Crystal  Symmetry  Case  Method  Remark  Result
In0.25Ga0.75As0.25Sb0.75/Zn0.375Cd0.625S on InAs0.8125P0.1875(001)  -  -  ML-HSE06 with spin–orbit coupling  this method failed a lab check  VBO (In0.25Ga0.75As0.25Sb0.75 relative to Zn0.375Cd0.625S) 1.66 eV
Au3 Cr23 K3 P6  P3m1  -  ML-r²SCAN, quasi-harmonic to first order  -  direction-averaged linear expansion coefficient αL(300 K) computed with the r2SCAN functional 15.4 ×10⁻⁶ K⁻¹
Ac2 Ce2 O7  Fd-3m  (100)-oriented surface  ML-DFT-r2SCAN  -  surface energy γ 1.11 J/m2
Cs4TaIn5P8  I222  -  ML-DFT-HSE06  -  predicted bandgap 1.93 eV
a-Si0.84Li0.16O1.76  -  -  ML-DFT-r2SCAN  a learned potential made the glass  static relative permittivity εr 4.54
H2 O7 P2 Zn1  C2/c  -  ML-DFT-r2SCAN  -  electron effective mass 0.48 m₀
CdGaPTe  Pmn21  temperature: 300  ML-r²SCAN+rVV10  -  isotope-pure κph at room temperature, averaged over directions (BTE, r2SCAN) 6.6 W/(m·K)
CdZnTe2  Pmc21  Tc on Zn's site  ML-r²SCAN with HSE06 band edges  further charges may be stable  trap level Et − Ev (0/-1) 1.62 eV
Bi1 Cl6 Cu1 Rb1  C2  -  ML-r²SCAN+rVV10  -  electron effective mass 22.5 m₀
O10 Sn3 Zn4  I4/mmm  -  ML-r²SCANh  -  electronic dielectric constant 3.98
Al1 Ga1 Mg1 O4  C2/c  -  ML-r²SCAN, quasi-harmonic to first order  -  direction-averaged linear expansion coefficient αL(300 K) computed with the r2SCAN functional 5.9 ×10⁻⁶ K⁻¹
amorphous SiO2/HfO2 with an oxide layer of 75% Mo and 25% B  -  -  ML-DFT-r2SCAN  a learned potential made the glass; this method failed a lab check; the HfO2 is largely crystalline  threshold voltage shift -0.229 V